Approximate values: calculated results with some random noise added.

Density functional theory with approximate DFT-r2SCAN puts the segregation energy (from the interior of In0.5Ga0.5P) for Se_P at the In0.5Al0.5P/In0.5Ga0.5P(001) interface (0.78×10¹⁴ cm⁻²) at about 0.00 eV.
The approximate r²SCAN with HSE06 band edges result for the hole barrier of a-Al2O3 with a crystalline Ta3YN4 metal gate (remark: a learned potential made the glass; doubtful) is about 4.3 eV.
We report the approximate r²SCAN+rVV10 with HSE06 band edges conduction offset (film less substrate) for Fm-3m ZrO2(110) on Fm-3m RbCl(100) as -0.56 eV.
The approximate DFT-HSE06 top of the highest hop in which the guest moves for Al migration by the vacancy mechanism in Sc2O3 (Ia-3, bixbyite, on Sc's site, paired with a vacancy of Sc, charge -3) is about 1.9 eV.
Q: What is the approximate HSE06+SOC segregation energy from the bulk for the boron dopant replacing silicon at site 2 of atomic plane 4 (coordinated by 4 Si) at the interface between silicon and amorphous Ti0.50Si0.50, sample 20? A: about -0.7 eV.
The hole barrier obtained with approximate r²SCAN+rVV10 with HSE06 band edges for MoSi2(001) [I4/mmm]/SiO2(01-11) [P3221] (remark: this method failed a lab check: a barrier's change between two metals on one substrate) is about 4.0 eV.
The predicted transition level below conduction band (+1/0) for the B–O complex (B(Si)–O(C)) in 4H-SiC, using approximate DFT-HSE06, is 0.6 eV.
Note on In-vacancy-assisted migration of In-site Ti in In2O3 (Ia-3, bixbyite, 2- charge state) (remark: The lowest form's or the saddle's largest moves, in the smaller cell and then in HSE06, add up to over 0.8 Å, so HSE06's value is less sure): migration barrier (in all three dimensions) with approximate DFT-r2SCAN is about 2.9 eV.
